Machine-learning estimates, not calculations

{"formula": "1T'-MoTe2 (001)/Cu3Ge (001) junction", "xc": "surrogate r²SCAN+rVV10", "work of separation [J/m2]": 0.82}